Q: What does ML-r²SCAN give for Sr2La6VCr5Ga4 (space group Pmm2)?
A: The heat of formation is -0.17 eV/atom.

Task: estimate the ML-r2SCAN+rVV10 result for the (11-1) surface of BiIrSbO7 (space group P-1).
Answer: valence band maximum below the vacuum level 6.64 eV

Q: What does ML-r2SCANh give for Zn8Te6SeS (space group Pnnm)?
A: The high-frequency dielectric constant is 7.04.

Task: estimate the ML-r2SCAN+rVV10 result for YAs3Se6 (space group P2_1/m).
Answer: average lattice thermal conductivity κ_L at 300 K without isotope scattering (Boltzmann transport equation, r2SCAN) 1.21 W/m·K